# Predictions of a model fitted to DFT for known or invented materials

Calculations on amorphous Ca10S68Te22 with ML-r2SCAN+rVV10 (remark: a learned potential made the glass) yield an average CN of 2.7.
With ML-r2SCAN+rVV10, we obtain for Si16Sn11S73 glass (remark: a learned potential made the glass) an average CN of 2.6.
With ML-r2SCAN+rVV10, we obtain for Ti55Sb13Te32 glass (remark: a learned potential made the glass) an average CN of 8.2.
With ML-r2SCAN+rVV10, we obtain for Ge51Te19Se30 glass (remark: a learned potential made the glass) an average CN of 3.0.
With ML-r2SCAN+rVV10, we obtain for As32Cd27Se41 glass (remark: a learned potential made the glass) an average CN of 3.4.
Calculations on Si79N21 glass (mass density 2.250 g cm⁻³) with ML-r2SCAN+rVV10 (remark: a learned potential made the glass; the potential biases the coordination) yield an average CN of 3.7.
With ML-r2SCAN+rVV10, we obtain for Ge23S52Te25 glass (remark: a learned potential made the glass) an average CN of 2.5.
Calculations on glassy Co75Bi25 with ML-r²SCAN (remark: a learned potential made the glass) yield an average CN of 10.7.
Calculations on amorphous Co81B11Si8 with ML-r²SCAN (remark: a learned potential made the glass) yield an average CN of 12.3.
With ML-r2SCAN+rVV10, we obtain for glassy Zn24As7Ti69 (remark: a learned potential made the glass) an average CN of 11.9.
Calculations on Si27Te41In32 glass with ML-r2SCAN+rVV10 (remark: a learned potential made the glass) yield an average CN of 3.3.
Calculations on glassy Fe77B15Ti8 with ML-r²SCAN (remark: a learned potential made the glass) yield an average CN of 12.3.
With ML-r2SCAN+rVV10, we obtain for amorphous As14S78Te8 (remark: a learned potential made the glass) an average CN of 2.1.
With ML-r2SCAN+rVV10, we obtain for Ge40Sb19Te35Se6 glass (remark: a learned potential made the glass) an average CN of 3.0.
With ML-r2SCAN+rVV10, we obtain for P30Ge3Te64S3 glass (remark: a learned potential made the glass) an average CN of 2.4.
With ML-r2SCAN+rVV10, we obtain for Ga7Te71Se22 glass (remark: a learned potential made the glass) an average CN of 2.4.
With ML-r2SCAN+rVV10, we obtain for Ge38As13Te33Se16 glass (remark: a learned potential made the glass) an average CN of 2.9.
With ML-r²SCAN, we obtain for glassy Zr57Ni25P18 (remark: a learned potential made the glass) an average CN of 11.7.
With ML-r2SCAN+rVV10, we obtain for H24Si44Mg32 glass (mass density 2.243 g cm⁻³) (remark: a learned potential made the glass; the potential biases the coordination) an average CN of 4.5.
With ML-r2SCAN+rVV10, we obtain for Ba40S25Se35 glass (remark: a learned potential made the glass) an average CN of 4.8.
With ML-r2SCAN+rVV10, we obtain for B65Zr28H7 glass (mass density 3.070 g cm⁻³) (remark: a learned potential made the glass; the potential biases the coordination) an average CN of 6.6.
Calculations on As46Ge15Te39 glass with ML-r2SCAN+rVV10 (remark: a learned potential made the glass) yield an average CN of 2.8.
Calculations on amorphous Sb37As17Te46 with ML-r2SCAN+rVV10 (remark: a learned potential made the glass) yield an average CN of 2.7.
With ML-r2SCAN+rVV10, we obtain for amorphous Zn46Si4Se30Te20 (remark: a learned potential made the glass) an average CN of 3.9.